Surrogate-model predictions

formula  functional  remark  work of separation [J m-2]
Fddd TiSi2(010) on P-3m1 HfS2(0001)  estimated r2SCAN+rVV10  this method failed a lab check: work of separation  0.54
AgTaF6(001)/tetragonal ZrO2(100)  estimated r2SCAN+rVV10  -  0.97
Hf(0001)/Cd(10-10)  estimated r2SCAN+rVV10  -  2.77
Bi2O2Se(101)/LuNbO4(010)  estimated r2SCAN+rVV10  -  0.37
Ti5Si3(10-11)/AlP(110)  estimated r2SCAN+rVV10  this method failed a lab check: work of separation  2.19
NbSe2(0001)/PtSn(10-11)  estimated r2SCAN+rVV10  -  1.22
ZnGeP2(110)/Ga2Te5(101)  estimated r2SCAN+rVV10  -  1.04
Pm-3n V3Sb(110) on I41/amd CaCrO4(101)  estimated r2SCAN+rVV10  this method failed a lab check: work of separation  2.9
AgIn5Se8(001)/CaSe(100)  estimated r2SCAN+rVV10  -  0.57
Ir(111)/FeAl3Si2(110)  estimated r2SCAN+rVV10  -  4.87
Sm2O2S(0001)/Ba3MgNb2O9(0001)  estimated r2SCAN+rVV10  -  1.09
ZnSe(110)/XeF4(10-2)  estimated r2SCAN+rVV10  -  0.65
ZrIr3(100)/Pt2Si(100)  estimated r2SCAN+rVV10  -  4.13
Ce(111)/Ca-terminated CaZrO3(010) stack  estimated r2SCAN+rVV10  this method failed a lab check: a work of adhesion's change between two substrates  1.35
Zn(0001)/ZrTe(11-20)  estimated r2SCAN+rVV10  -  1.31
Ta2C(0001)/HoHg(100)  estimated r2SCAN+rVV10  -  3.39